Rough figures, taken from calculations and perturbed at random.

Method: approximate r²SCAN+rVV10 with HSE06 band edges; property: conduction band offset ΔEc (positive if lower in ZrSe3); structure: GaTe on ZrSe3; value: about 1.60 eV.
At the approximate r²SCAN+rVV10 with HSE06 band edges level, the conduction band offset ΔEc (positive if lower in MgPSe3) for Bi2Te2Se on MgPSe3 is -1.56 eV.
For the conduction band offset ΔEc (positive if lower in PbBi2Te4) of an In2Se3-tet/PbBi2Te4 van der Waals heterostructure, approximate r²SCAN+rVV10 with HSE06 band edges yields 0.9 eV.
Approximate r²SCAN+rVV10 with HSE06 band edges | a Cu2WS4/MoSTe van der Waals heterostructure | conduction band offset ΔEc (positive if lower in MoSTe) | about -0.3 eV
Evaluating the conduction band offset ΔEc (positive if lower in WSe2) for a PtSSe/WSe2 van der Waals heterostructure with approximate r²SCAN+rVV10 with HSE06 band edges gives about -0.6 eV.
At the approximate r²SCAN+rVV10 with HSE06 band edges level, the conduction band offset ΔEc (positive if lower in ZrS2) for a ZrSe2/ZrS2 van der Waals heterostructure is about 0.06 eV.
The value we adopt for the approximate r²SCAN+rVV10 with HSE06 band edges conduction band offset ΔEc (positive if lower in PdSe2) of a BN/PdSe2 van der Waals heterostructure is 2.41 eV.
If you need the conduction band offset ΔEc (positive if lower in SnSb2Te4) for a MoSe2/SnSb2Te4 van der Waals heterostructure, approximate r²SCAN+rVV10 with HSE06 band edges gives 0.96 eV.
